Approximate values: calculated results with some random noise added.

Going by approximate r²SCAN+rVV10 with HSE06 band edges, the CBO (SnS − GeS) for the 2D heterostructure SnS/GeS should be -0.10 eV.
The short answer is that the approximate r²SCAN+rVV10 with HSE06 band edges CBO (HfSSe − WSTe) for the 2D heterostructure HfSSe/WSTe (remark: unreliable, as it has next to no gap) is -1.41 eV.
Within the approximate r²SCAN+rVV10 with HSE06 band edges approximation, the CBO (PtS2 − PtTeSe) for PtS2 on PtTeSe takes the value about 0.1 eV.
Applied to the 2D heterostructure GaSe/PtSe2, approximate r²SCAN+rVV10 with HSE06 band edges gives the CBO (GaSe − PtSe2) as about 1.01 eV.
The approximate r²SCAN+rVV10 with HSE06 band edges data give the CBO (WSi2N4 − GaTe) for the 2D heterostructure WSi2N4/GaTe as about 0.47 eV.
Using approximate r²SCAN+rVV10 with HSE06 band edges, we find that the CBO (GaS − MgAl2S4) for the 2D heterostructure GaS/MgAl2S4 is -1.11 eV.
This section concerns the 2D heterostructure ZrSSe/SnSe2, whose CBO (ZrSSe − SnSe2) in approximate r²SCAN+rVV10 with HSE06 band edges is -0.28 eV.
Turning to the 2D heterostructure In2Se3-tet/MoSeTe, the approximate r²SCAN+rVV10 with HSE06 band edges CBO (In2Se3-tet − MoSeTe) amounts to about -0.96 eV.
In the approximate r²SCAN+rVV10 with HSE06 band edges description of the 2D heterostructure PbI2/MoxW1−xTe2 (x = 0.5), the CBO (PbI2 − Mo0.5W0.5Te2) is -0.3 eV.
The value we adopt for the approximate r²SCAN+rVV10 with HSE06 band edges CBO (PdS2 − WSe2) of PdS2 on WSe2 is -0.9 eV.
For the 2D heterostructure GaSe/MgAl2S4, we find the approximate r²SCAN+rVV10 with HSE06 band edges CBO (GaSe − MgAl2S4) to be about -0.3 eV.
